Estimates, from a fitted model

For each compound: ML-estimated band gap [eV]; ML-estimated enthalpy of formation [eV/atom]
Si3P3Rh = 1.7 -0.52
SrBa0.25Hg0.75O2 = 2.9 -2.15
BaYBiMgO5 = 3.1 -2.76
CdAl1.5Ga0.5Se4 = 2.9 -0.92
In1.26Ga0.74AgS3.5 = 2.2 -0.67
K10Zn4Si4O17 = 5.0 -2.45
KY0.92Bi0.08Te2O6 = 3.5 -2.00
selenium hexafluoride (space group Pnma) = 6.9 -1.62
TbSeO4F = 5.1 -2.35
EuZn1.8Mg0.2Sb2 = 0.44 -0.61
Mn0.97V0.03GeO3 = 3.6 -2.05
Al0.95Ga0.05As0.63Sb0.37 (space group F-43m) = 1.7 -0.45
Ba2FeO4 (space group I4/mmm) = 0.67 -2.47
Cu3NbS3.83Se0.17 = 2.5 -0.71
K4GeSb2Te6 = 1.0 -0.66
Ca3ZnN2O = 2.1 -1.52
RbNd(TeO3)2 = 3.5 -2.03
Al0.5In0.5N (space group P63mc) = 2.8 -0.83
TlAg3Se2 = 0.72 -0.20
SrP2Se6 = 2.2 -0.66
FeB1.2Dy0.8O4 = 3.0 -2.74
Rb2As2PdSe6 = 1.4 -0.58
Cu0.42Sb0.06Bi1.94Se3 = 0.64 -0.32
Tm2CrTaO7 = 3.1 -3.40
Y0.98Eu0.01Nd0.01Al0.97Ga0.03O3 = 7.3 -3.76
Ba4.7Sr0.3In4Te4S7 = 2.2 -1.51
GaAs0.6Sb0.4 = 0.8 -0.32
KSnAsO5 = 3.9 -1.88
Ag2Zr0.9Ti0.1F2Se2O6 = 3.0 -1.66
La2Cr2ClO2F7 = 3.8 -3.49
K0.2Cs2.8Sb = 1.3 -0.55
Se0.98S0.02 = 1.9 0.03